# Neural-network predictions for known or invented materials

Pt2Ga3 on GaP(110) by ML-r2SCAN with HSE06 band edges (remark: this method failed a lab check) → ΦBn 1.40 eV